# A fitted model's guesses for possibly hypothetical materials (not first-principles results)

1. NaLiAtI (P2): ML-r²SCAN ion-clamped dielectric constant 3.32
2. tetragonal KMgO (I4/mmm): ML-HSE ion-clamped dielectric constant 3.47
3. triclinic Y3Ag3TiSe8 (P1): ML-r²SCAN and r²SCAN+rVV10 ion-clamped dielectric constant 9.3
4. MnV2Mo3W2O14 (R3): ML-HSE ion-clamped dielectric constant 6.44
5. monoclinic FeBr2·4H2O (P21/c): ML-HSE06, on the structure from r²SCAN+U ion-clamped dielectric constant 2.71
6. cubic rubidium bromide (Pm-3m): ML-HSE ion-clamped dielectric constant 2.80
7. CaSn3O4 (Pmmm): ML-HSE ion-clamped dielectric constant 5.98
8. monoclinic GeTa2O6 (Cc): ML-r²SCAN r2SCAN electronic dielectric constant 5.30